Estimated by a model fitted to DFT

* zinc-blende ZnTe, Al on Zn's site next to Ge on Zn's site: ML-estimated HSE06 energy released by the reaction Al_Zn(+1) + Ge_Zn(+2) → Al_Zn–Ge_Zn(+3) -0.51 eV
* wurtzite AlN, nearest-neighbor pair of substitutional Sn on the Al sublattice and a Li_Al substitution: ML-HSE06 fixed-charge binding energy (q = 0) 0.74 eV
* alpha-GaN, Ge on Ga's site next to interstitial Na: ML-HSE06 binding energy (positive if they attract) (Ge_Ga(+1) + Na_i(+1) → Ge_Ga–Na_i(+2)) -0.47 eV
* diamond, silicon on the carbon site beside a Pd_C substitution: ML-estimated HSE06 binding energy (positive if they attract) (Pd_C(-2) + Si_C(0) → Pd_C–Si_C(-2)) -0.01 eV
* monoclinic Ga2O3, P occupying one O site with a single Na atom replacing Ga as its nearest neighbour: ML-estimated HSE06 binding energy (positive if they attract) (Na_Ga(0) + P_O(+5) → Na_Ga–P_O(+5)) 5.77 eV
* hexagonal La2O3, Zr on the La sublattice as a nearest neighbour of Fe at a site normally held by La: ML-predicted HSE06 pair binding energy (Fe_La(+1) + Zr_La(+1) → Fe_La–Zr_La(+2)) 0.26 eV
* monoclinic HfO2 [P21/c], single Sc atom replacing Hf immediately neighbouring a single Co interstitial: estimated HSE06 binding energy of the +2 complex 1.16 eV
* MgO [Fm-3m], Ca_Mg substitutional defect in the first coordination shell of the P-on-O substitution: ML-predicted HSE06 fixed-charge binding energy (q = 0) 0.07 eV